Machine-learning estimates, not calculations

α-aluminium oxide, scandium–aluminum defect pair (Sc_Al–Al_O) by ML-predicted HSE06 → pair binding energy ((Al_O–Sc_Al)••• formed from Al_O••• + Sc_Al×, positive if bound) 0.92 eV